Rough figures, taken from calculations and perturbed at random

monoclinic HfO2, Zr on Hf's site next to a vacancy of O | approximate HSE06 | -1/-2 level below the conduction band minimum: 0 eV
c-Si, complex of Pt substituting for Si and Sb substituting for Si | approximate HSE06 (remark: at or just beyond a band edge in HSE06) | transition level above valence band (+2/+1): -0.2 eV